# Output of a DFT surrogate for real and hypothetical materials (not calculations)

| Crystal | Space group | Functional | Gravimetric heat capacity at constant volume (298 K) [J g⁻¹ K⁻¹] |
|---|---|---|---|
| NaZnTlF6 | P-31c | ML-r2SCAN | 0.50 |
| MgHg2TeO6 | C2/c | ML-r2SCAN | 0.30 |
| CaCu2SiSe3S | P-1 | ML-r²SCAN+rVV10 | 0.40 |
| Y2OTe2 | P21/c | ML-r2SCAN | 0.26 |
| BaBeSiN | P21 | ML-r2SCAN | 0.41 |
| BaAl3SbSe8 | I222 | ML-r²SCAN+rVV10 | 0.31 |
| Zr3BN5 | P4/ncc | ML-r2SCAN | 0.44 |
| LaPtCrO6 | P312 | ML-r2SCAN | 0.35 |
| ordered K0.75Rb0.25CeSe2 | P-4m2 | ML-r²SCAN+rVV10 | 0.28 |
| V2C | Pnma | ML-r2SCAN | 0.48 |
| Nb2SiBO6 | R-3m | ML-r2SCAN | 0.51 |
| K3YBi2Te6 | Cc | ML-r²SCAN+rVV10 | 0.21 |
| CdSiAg2Se2S2 | I-42m | ML-r2SCAN | 0.32 |
| Ce2Mn3Al7Pt9Rh3 | P2/m | ML-r2SCAN | 0.21 |
| Zr2IrAs2 | P63/mmc | ML-r2SCAN | 0.22 |
| dolomite-type MnSn(BO3)2 | - | ML-r²SCAN+U | 0.54 |
| TlYSe2 | R-3m | ML-r²SCAN+rVV10 | 0.22 |
| ordered Sr0.5Ca0.5PoSiO5 | P21 | ML-r2SCAN | 0.39 |
| Cs6V2O5(SbO4)2 | C2/c | ML-r2SCAN | 0.34 |
| Ag2Te3 | P-3m1 | ML-r²SCAN+rVV10 | 0.20 |
| MoCo3 | R-3m | ML-r2SCAN | 0.34 |
| Cs4Ni3GeSb4 | P1 | ML-r²SCAN+rVV10 | 0.23 |
| MgTiMoO6 | P312 | ML-r2SCAN | 0.62 |
| Sr2CuUO6 | P-3m1 | ML-r2SCAN | 0.37 |
| WMn | Pm-3m | ML-r2SCAN | 0.19 |
| SrGa4O7 | C2/c | ML-r2SCAN | 0.47 |
| CuNi2O2N2H10Cl2 | P-1 | ML-r²SCAN+rVV10 | 0.77 |
| Rb8SnSb4 | Fd-3m | ML-r²SCAN+rVV10 | 0.24 |
| Sr2CuSbO6 | I4/m | ML-r²SCAN+U | 0.44 |
| PdPt2 | Cmcm | ML-r2SCAN | 0.15 |
| Ir3Pt5Rh2Br35 | P-1 | ML-r²SCAN+rVV10 | 0.24 |
| ordered Al3Si0.5Ge0.5Ni2 | Pm-3m | ML-r2SCAN | 0.53 |